{"compound": "SiSe", "space_group": "P-1, no. 2", "system": "Se_Si", "method": "ML-HSE06", "remark": "further charges may be stable", "(0/-) acceptor level above the valence band [eV]": 0.66}